Estimates for ideal, clean interfaces

estimated r²SCAN+rVV10 gives I-4 Zr3Te(101) on C2/m Ni3Sn4(100) an interface separation energy of 2.79 J/m^2.

estimated r²SCAN+rVV10 predicts that P6/mmm MgB2(10-11) on Fm-3m SrTe(100) (remark: this method failed a lab check: work of separation) has an interface separation energy of 0.62 J/m^2.

estimated r²SCAN+rVV10 gives a 413 MAX phase AlTi$_{4}$N$_{3}$ (0001)/hexagonal Pt$_{2}$B (0001) junction an interface separation energy of 6.07 J/m^2.

estimated r²SCAN+rVV10 predicts that a trigonal tin diselenide (0001)/cubic aluminum arsenide (111)A junction has an interface separation energy of 1.05 J/m^2.

estimated r²SCAN+rVV10 predicts that a hexagonal strontium (10-11)/Pu2C3-type yttrium sesquicarbide (100) junction has an interface separation energy of 1.55 J/m^2.

estimated r²SCAN+rVV10 gives an oP$_{10}$-CrB$_{4}$ (101)/orthorhombic cobalt sulfarsenide (010) junction (remark: this method failed a lab check: work of separation) an interface separation energy of 2.01 J/m^2.

estimated r²SCAN+rVV10 gives a cubic TiW (110) [bcc (110)]/cubic silicon (110) junction (remark: this method failed a lab check: work of separation) an interface separation energy of 3.75 J/m^2.

estimated r²SCAN+rVV10 gives a cubic ZrMo$_{2}$ (110)/cubic Sc$_{3}$InN (110) junction an interface separation energy of 3.1 J/m^2.

estimated r²SCAN+rVV10 gives a C15 ScNi$_{2}$ (110)/cubic ruthenium monosilicide (110) junction (remark: this method failed a lab check: work of separation) an interface separation energy of 5.12 J/m^2.

estimated r²SCAN+rVV10 predicts that a hexagonal technetium (10-10)/monoclinic Ba$_{2}$ZnO$_{3}$ (001) junction (remark: this method failed a lab check: work of separation) has an interface separation energy of 1.41 J/m^2.

estimated r²SCAN+rVV10 predicts that a hexagonal carbon (0001)/rock-salt lutetium nitride (100) junction (remark: this method failed a lab check: work of separation) has an interface separation energy of 0.47 J/m^2.

estimated r²SCAN+rVV10 predicts that a trigonal Co$_{2}$AlSi$_{2}$ (01-11)/tetragonal barium titanate (110) junction (remark: this method failed a lab check: work of separation) has an interface separation energy of 1.27 J/m^2.